{"formula": "non-crystalline Sb4Se77Te19", "xc": "ML-r2SCAN with HSE06's shift", "remark": "a learned potential made the glass; this method failed a lab check", "estimated Tauc gap [eV]": 0.99}
{"formula": "NdUO4", "sg": "I41/amd", "xc": "ML-r2SCAN meta-GGA", "remark": "4f levels left out", "estimated band gap [eV]": 0.46}
{"formula": "Ca2CrNpO6", "sg": "P21/c, no. 14", "xc": "ML-r2SCAN+U", "estimated band gap [eV]": 1.39}
{"formula": "Ba2Sr(AcO3)2", "sg": "C2/m, no. 12", "case": "point defect Li_{Sr}", "xc": "ML-DD-RSH-CAM", "remark": "further charges may be stable", "transition level above valence band (0/-1) [eV]": 1.88}
{"formula": "ScPt3Ga2", "sg": "P-3m1", "xc": "ML-r2SCAN meta-GGA", "formation energy [eV per atom]": -0.88}
{"formula": "Ba3WN4", "sg": "Pmn21, no. 31", "case": "(230) facet", "xc": "ML-r2SCAN meta-GGA", "adsorption energy of NH3 by r2SCAN [eV]": -0.88}
{"formula": "Ba3LaSb2O9", "sg": "P-3m1", "xc": "ML-r2SCAN meta-GGA", "shear modulus [GPa]": 67}
{"formula": "amorphous Si56Ge34Sr10 oxynitride with 19% N", "xc": "ML-r2SCAN with HSE06's shift", "remark": "a learned potential made the glass; this method failed a lab check", "estimated Tauc gap [eV]": 4.74}
{"formula": "PbSnO3/AgTaO3 on SrSnO3(001)", "xc": "an ML model of a dielectric-dependent hybrid with spin–orbit coupling", "remark": "this method failed a lab check", "electron barrier from the first layer into the second [eV]": 0.21}
{"formula": "CrPt5", "sg": "P-62m", "xc": "ML-r2SCAN meta-GGA", "bulk modulus [GPa]": 243}
{"formula": "RbMn5Cl11", "sg": "C2/c", "xc": "ML-r2SCAN+U+rVV10", "bulk modulus [GPa]": 27.6}
{"formula": "Nd(HF)(GaF4)2F", "sg": "P21/m, no. 11", "xc": "ML-r2SCAN meta-GGA", "static dielectric constant": 7.3}
{"formula": "non-crystalline P0.4La0.31Al0.29O1.9", "xc": "ML-r2SCAN meta-GGA", "remark": "a learned potential made the glass", "static dielectric constant": 10.6}
{"formula": "F-43m ZnTe(110) on Fm-3m KI(100)", "xc": "ML-r2SCAN+rVV10 with HSE06 band edges", "valence offset (film less substrate) [eV]": 1.25}
{"formula": "Pnma Sr2Ge(100) on Immm Sr2PdO3(101)", "xc": "ML-r2SCAN+rVV10 with HSE06 band edges", "valence offset (film less substrate) [eV]": 1.84}
{"formula": "FrPuSbO6", "sg": "Imma, no. 74", "case": "(103) facet", "xc": "an ML model of the study of adsorption in HSE06+D4 (starting from r2SCAN's structures)", "adsorption energy of OH by HSE06+D4 [eV]": 0.78}